Q: What does ML-r2SCAN give for trigonal Hg2Zn3Mo6O16 (P-3m1, No. 164)?
A: The bulk modulus is 123 GPa.

Task: estimate the ML-r2SCAN result for tetragonal PaCu2Ga2 (I4/mmm, No. 139).
Answer: bulk modulus 123 GPa